Estimates for ideal, clean interfaces

Ni (001) on an YVO4 (110) substrate by ML-r2SCAN+rVV10 (remark: this method failed a lab check: a work of adhesion's change between two substrates) => ideal work of separation 1.42 J m⁻²
rhombohedral Bi4Se3 (0001)/hexagonal CuS (0001) interface by ML-r2SCAN+rVV10 => ideal work of separation 0.69 J m⁻²
rhombohedral Ti8C5 (01-15)/hexagonal TiB2 (0001) interface by ML-r2SCAN+rVV10 => ideal work of separation 4.78 J m⁻²
R-3m SrNiF6(10-10) on P-421m BaS3(001) by ML-r2SCAN+rVV10 => ideal work of separation 1.14 J m⁻²
cubic TbHg (100)/trigonal MgCl2 (0001) interface by ML-r2SCAN+rVV10 (remark: this method failed a lab check: work of separation) => ideal work of separation 0.42 J m⁻²
cubic YPd3 (111)/rhombohedral BaTiO3 (11-20) interface by ML-r2SCAN+rVV10 (remark: this method failed a lab check: work of separation) => ideal work of separation 1.38 J m⁻²
P42/mmc PtS(101) on Cmcm Sr3Sn2O7(100) by ML-r2SCAN+rVV10 => ideal work of separation 0.71 J m⁻²
hexagonal NdGa2 (10-12)/rock-salt LiF (100) interface by ML-r2SCAN+rVV10 (remark: this method failed a lab check: work of separation) => ideal work of separation 0.54 J m⁻²
WC-type MoP (0001)/cubic LaRh2 (110) interface by ML-r2SCAN+rVV10 => ideal work of separation 4.02 J m⁻²
C15 MgCu2 (111)/oP10-CrB4 (001) interface by ML-r2SCAN+rVV10 => ideal work of separation 3.6 J m⁻²
cubic ZnSe (110)/cubic RbAu (110) interface by ML-r2SCAN+rVV10 => ideal work of separation 0.59 J m⁻²
rhombohedral NdAlO3 (10-14)/orthorhombic Sc2S3 (001) interface by ML-r2SCAN+rVV10 => ideal work of separation 1.03 J m⁻²